# Machine-learning estimates for possibly hypothetical materials (not calculations)

Crystal	Method	Remark	Schottky barrier height for holes [eV]
orthorhombic Pd3B(010)/orthorhombic Si2N2O(100) contact	ML-r2SCAN+rVV10 with HSE06 band edges	this method failed a lab check	2.6